# Approximate values from a learned model for materials that may not exist (not first-principles results)

Calculations on C12H23BrO3 (P-1, No. 2) with ML-r2SCAN+rVV10 yield an estimated VBM–CBM gap of 5.06 eV.
With an ML model of the study of adsorption in HSE06+D4 (starting from r2SCAN's structures), we obtain for the (100) face of Cu4SnO4 (P4/nbm, No. 125) an energy change on hydrogen adsorption using the HSE06 hybrid functional with Grimme's D4 dispersion of -0.26 eV.
Calculations on Ni2Cu2SrP8 (R-3m, No. 166) with ML-r2SCAN yield a plasma frequency of 2.60 eV.
Calculations on the (001) face of MnCo4Fe7 (P-1, No. 2) with an ML model of the study of adsorption in HSE06 (starting from r2SCAN's structures) yield a F adsorption energy (HSE06) of -0.99 eV.
With ML-r2SCAN, we obtain for glassy W-doped SiO2 (21 cation % W) (remark: a learned potential made the glass) a dielectric constant κ (static) of 4.82.
Calculations on SnSc2Se (Cmcm, No. 63) with an ML model of the bands' velocities (r2SCAN, with PBEsol's spin-orbit correction) yield a r2SCAN plasma frequency of 2.86 eV.
Calculations on NpLaO5 (C2/c, No. 15) with ML-r2SCAN yield an estimated VBM–CBM gap of 1.34 eV.
With ML-HSE06 + SOC, we obtain for Al0.75In0.25P/GaP (substrate: In0.1875Al0.8125P(001)) (remark: this method failed a lab check) a CBO (GaP − In0.25Al0.75P) of 0.21 eV.
With ML-r2SCAN+rVV10 with HSE06 band edges, we obtain for cubic LiBr (100) deposited on rhombohedral BaGeF6 (01-12) a VBO (LiBr − BaGeF6) of 3.86 eV.
With ML-r2SCAN+rVV10, we obtain for the orthorhombic Bi2S3 (100)/rhombohedral Ba2BiSbO6 (01-12) interface (remark: this method failed a lab check) a work of separation per unit area of 0.53 J/m^2.
With ML-r2SCAN+rVV10, we obtain for the neutral Te vacancy in RuTeSe (P21/c, No. 14) (under tellurium-rich conditions) a defect formation enthalpy ΔHf of 3.93 eV.
Calculations on the (0001) face of MoFeF5 (R3, No. 146) with ML-r2SCAN+U yield a specific surface energy of 0.72 J/m^2.
With ML-r2SCAN, we obtain for a single iridium impurity atom in fcc copper a heat of solution with respect to the pure elemental solute of 0.34 eV.
With ML-r2SCAN+rVV10, we obtain for the orthorhombic Ba2PdF6 (100)/tetragonal LaOBr (001) interface (remark: this method failed a lab check) a work of separation per unit area of 0.55 J/m^2.
With ML-r2SCAN+rVV10, we obtain for a neutral Se vacancy in PdAuSe4 (P2/m) (Se-rich) a defect formation enthalpy ΔHf of 1.03 eV.
Calculations on ULu6Se12 (P21/c, No. 14) with ML-r2SCAN yield an electronic contribution to the dielectric constant of 8.0.
Calculations on β-In0.5Al0.5GaO3/β-AlGaO3 (substrate: β-Al0.75Ga1.25O3(−201)) with an ML model of a dielectric-dependent hybrid + SOC (remark: this method failed a lab check) yield a VBO (β-Al0.5In0.5GaO3 − β-AlGaO3) of 0.68 eV.
Calculations on AsPSe3 (Cccm, No. 66) with ML-r2SCAN+D4 yield a shear modulus of 8.2 GPa.
Calculations on TaScRa2O6 (C2/m, No. 12) with ML-r2SCAN yield an estimated VBM–CBM gap of 3.73 eV.
Calculations on Gd4GeO8 (F-43m, No. 216) with ML-r2SCAN yield a shear modulus of 46.3 GPa.
With ML-r2SCAN, we obtain for grossite calcium dialuminate (calculated at 300 K) a kL (no isotope scattering) of 9.8 W/mK.
With ML-r2SCAN+rVV10, we obtain for C4H11NO2S (Pmn21, No. 31) an estimated VBM–CBM gap of 5.89 eV.
With ML-r2SCAN, we obtain for AlAg on amorphous Al2O3 (remark: a learned potential made the glass) a work of adhesion Wad for rigid separation of 1.26 J/m^2.
With ML-r2SCAN, we obtain for Y2Sr2O5 (C2/m, No. 12) (remark: without LO-TO splitting) a highest optical phonon frequency at Γ of 542 cm-1.